Calculated results with some random noise added

monoclinic HfO2 (P21/c), interstitial Cu
functional: approximate hybrid DFT (HSE06)
transition level above valence band (+3/+2): 0.36 eV